Machine-learning estimates, not calculations

estimated r2SCAN+rVV10 gives Ni3Ge(111) on strontium chloride (111) (remark: this method failed a lab check: work of separation) a work per unit area to separate the interface into two free surfaces of 0.5 J/m^2.
estimated r2SCAN+rVV10 predicts that erbium arsenide (100) on lanthanum tantalate (001) (remark: this method failed a lab check: work of separation) has a work per unit area to separate the interface into two free surfaces of 0.8 J/m^2.
estimated r2SCAN+rVV10 predicts that vanadium monoboride (010) on ZrNi3(10-10) has a work per unit area to separate the interface into two free surfaces of 5.1 J/m^2.
estimated r2SCAN+rVV10 predicts that thorium(100) on gadolinium titanate (100) (remark: this method failed a lab check: work of separation) has a work per unit area to separate the interface into two free surfaces of 2.1 J/m^2.
estimated r2SCAN+rVV10 gives Pm-3m PrB6(111) on P4/mmm BaNb4O6(001) a work per unit area to separate the interface into two free surfaces of 1.1 J/m^2.
estimated r2SCAN+rVV10 gives tetrapalladium sulfide (100) on molybdenum diselenide (0001) (remark: this method failed a lab check: work of separation) a work per unit area to separate the interface into two free surfaces of 1.2 J/m^2.
estimated r2SCAN+rVV10 predicts that ditungsten boride (101) on zinc monoarsenide (001) (remark: this method failed a lab check: work of separation) has a work per unit area to separate the interface into two free surfaces of 2.8 J/m^2.
estimated r2SCAN+rVV10 predicts that dirhodium phosphide (100) on Pt2B(10-10) has a work per unit area to separate the interface into two free surfaces of 4.3 J/m^2.
estimated r2SCAN+rVV10 predicts that Ti3O(0001) on copper diselenide (101) has a work per unit area to separate the interface into two free surfaces of 4.4 J/m^2.
estimated r2SCAN+rVV10 predicts that magnesium(10-10) on zirconium nitride (100) has a work per unit area to separate the interface into two free surfaces of 1.4 J/m^2.
estimated r2SCAN+rVV10 gives Nb5Se4(110) on PdGa(100) a work per unit area to separate the interface into two free surfaces of 1.3 J/m^2.
estimated r2SCAN+rVV10 gives BaO2H2(001) on RbTmS2(0001) a work per unit area to separate the interface into two free surfaces of 0.7 J/m^2.
estimated r2SCAN+rVV10 predicts that Cmme Pb2OClF(010) on Pm-3m SrTiO3(110) has a work per unit area to separate the interface into two free surfaces of 0.7 J/m^2.
estimated r2SCAN+rVV10 predicts that niobium disilicide (10-11) on NdHg(100) has a work per unit area to separate the interface into two free surfaces of 3.1 J/m^2.
estimated r2SCAN+rVV10 predicts that TbMg(100) on YIr2(100) has a work per unit area to separate the interface into two free surfaces of 3.9 J/m^2.
estimated r2SCAN+rVV10 predicts that BaAg2(011) on tin monosulfide (100) (remark: this method failed a lab check: work of separation) has a work per unit area to separate the interface into two free surfaces of 0.8 J/m^2.
estimated r2SCAN+rVV10 gives Bi2Al4O9(100) on lanthanum rhodate (100) a work per unit area to separate the interface into two free surfaces of 0.9 J/m^2.
estimated r2SCAN+rVV10 gives Ta2Te3(20-1) on β-Co(110) a work per unit area to separate the interface into two free surfaces of 1.3 J/m^2.
estimated r2SCAN+rVV10 predicts that NbRu(110) on cesium azide (101) (remark: this method failed a lab check: work of separation) has a work per unit area to separate the interface into two free surfaces of 1.2 J/m^2.
estimated r2SCAN+rVV10 gives tantalum ditelluride (20-1) on zirconium monogermanide (001) a work per unit area to separate the interface into two free surfaces of 0.9 J/m^2.
estimated r2SCAN+rVV10 predicts that titanium cobalt antimonide (110) on bismuth oxyselenide (103) has a work per unit area to separate the interface into two free surfaces of 1.8 J/m^2.
estimated r2SCAN+rVV10 gives indium nitride (0001)A on RbLuSe2(0001) a work per unit area to separate the interface into two free surfaces of 0.3 J/m^2.
estimated r2SCAN+rVV10 predicts that triiron silicide (110) on Ba3As2O8(0001) (remark: this method failed a lab check: work of separation) has a work per unit area to separate the interface into two free surfaces of 0.3 J/m^2.
estimated r2SCAN+rVV10 predicts that copper(111) on praseodymium hexaboride (111) has a work per unit area to separate the interface into two free surfaces of 2.2 J/m^2.
estimated r2SCAN+rVV10 predicts that hexagonal niobium nitride (10-12) on manganese dioxide (100) (remark: this method failed a lab check: work of separation) has a work per unit area to separate the interface into two free surfaces of 3.9 J/m^2.
estimated r2SCAN+rVV10 predicts that P-3m1 SrMg2Bi2(0001) on P4/nmm ThOTe(001) has a work per unit area to separate the interface into two free surfaces of 0.4 J/m^2.
estimated r2SCAN+rVV10 predicts that P63/mmc Re(0001) on Pm-3m CsHgF3(100) (remark: this method failed a lab check: work of separation) has a work per unit area to separate the interface into two free surfaces of 2.1 J/m^2.
estimated r2SCAN+rVV10 gives potassium sulfate (001) on AgScO2(01-12) a work per unit area to separate the interface into two free surfaces of 0.5 J/m^2.
estimated r2SCAN+rVV10 predicts that titanium digermanide (010) on indium arsenide (100) (remark: this method failed a lab check: work of separation) has a work per unit area to separate the interface into two free surfaces of 1.6 J/m^2.
estimated r2SCAN+rVV10 predicts that cadmium(0001) on t-HfO2(100) (remark: this method failed a lab check: work of separation) has a work per unit area to separate the interface into two free surfaces of 0.7 J/m^2.
estimated r2SCAN+rVV10 predicts that lead(100) on dimolybdenum carbide (111) has a work per unit area to separate the interface into two free surfaces of 2.4 J/m^2.
estimated r2SCAN+rVV10 gives Zr5Ge3(10-10) on YNiSb(110) (remark: this method failed a lab check: work of separation) a work per unit area to separate the interface into two free surfaces of 2.8 J/m^2.